Surrogate-model predictions

## monoclinic HfO2 (P21/c), complex of one In atom in place of a host Hf atom and Nb at a site normally held by Hf at nearest-neighbour separation
surrogate HSE06 results
pair binding energy for a Fermi level at mid-gap: 0.34 eV

## rock-salt MgO, complex of F substituting for O and In replacing a Mg atom
ML-estimated HSE06 results
remark: shallow levels aren't counted
thermodynamic +2/+1 level above the valence band: 5.2 eV

## SiC (F-43m), 0 state of Cd substituting Si and migrating via a Si vacancy, 3C
ML-r2SCAN results
rate-limiting migration barrier: 4.66 eV

## monoclinic ZrO2 (P21/c), Hf on Zr's site next to Zn on Zr's site
ML-HSE06 results
binding energy (positive if they attract) (Fermi level at mid-gap): 0.06 eV